# Properties predicted by machine learning for materials that may not exist (not calculations)

[ML-r2SCAN+rVV10] C15 PrPt2(111)/cubic AlAs(110) (remark: this method failed a lab check): interfacial work of separation = 2.04 J m-2
[ML-r2SCAN meta-GGA] ZnAgRhF6 (P312, no. 149): valence-band hole effective mass = 7.6 m_e
[ML-r2SCAN meta-GGA] Sr16MoSi7O32 (P1, no. 1): formation energy from the elements = -3.20 eV atom⁻¹
[ML-r2SCAN+rVV10] (1 1 0)-oriented Cd2GeSe4 surface (I-42m, no. 121): ionization potential = 6.07 eV
[ML-r2SCAN meta-GGA] Rh, S at infinite dilution: solution energy relative to the elemental solute = 1.07 eV
[ML-r2SCAN+rVV10 with HSE06 band edges] In(101)/andalusite-type Al2SiO5(101) stack: electron Schottky barrier = 2.44 eV
[ML-r2SCAN with HSE06 band edges] interface between MgAu and Ge(110) (remark: this method failed a lab check): electron Schottky barrier = 0.65 eV
[ML-r2SCAN+U on a learned potential's paths] Ba2CoGe2S7 (P-42_1m, no. 113), Ba diffusing interstitially, ion charge: 2, path: the easiest: migration barrier = 0.73 eV